Machine-learning estimates, not calculations

| Crystal | Symmetry | System | Theory | Remark | Result |
|---|---|---|---|---|---|
| diamond cubic silicon | Fd-3m | selenium–antimony complex (SeSi–SbSi) | ML-HSE06 | - | binding energy E_b (Sb_Si⁺ + Se_Si⁺ ⇌ (Sb_Si–Se_Si)²⁺, positive means attraction) -0.23 eV |
| magnesium oxide | Fm-3m | iron–iron complex (Fe_i–Fe_i) | surrogate HSE06 | shallow levels aren't counted | charge-state transition level (4+/3+) under the CBM 4.42 eV |